To the reader: each result here is what a machine-learned model estimates the named functional would give, not a calculation or measurement. Some random noise has been added.

For the complex binding energy for neutral pair from neutral constituents (positive if bound) of an interstitial C atom adjacent to an interstitial Li atom in Ge, ML-predicted HSE06 yields about 1.1 eV.
The ML-predicted HSE06 binding energy (positive if they attract) (between neutral defects) for the complex formed by a Zr interstitial and Fe on a lattice site in germanium is 2.5 eV.
If ML-predicted HSE06 is used for a pair of adjacent defects in 1L-MoTe2 comprising an extra Li atom on the monolayer and one Be atom in place of a host Te atom (remark: all defects neutral), the resulting defect-defect binding energy is about 1.45 eV.
For an overlayer of Co(0001) on quartz-type SiO2(0001) with 4.9e14 Cr atoms per square centimetre at the buried interface (remark: not checked against measurements), ML-predicted r2SCAN gives the relaxed adhesion energy (work per area to split the interface, minimized over which surface keeps the impurity) as 0.5 J m⁻².
The ML-predicted r²SCAN+rVV10 prediction for the relaxed adhesion energy (work per area to split the interface, minimized over which surface keeps the impurity) of the Cu(111)/Ta-terminated Ta2N(0001) interface after the addition of F at 5.5 atoms per nm² (remark: this method has passed no lab check, and failed one on pairs that react) is about 2.0 J m⁻².
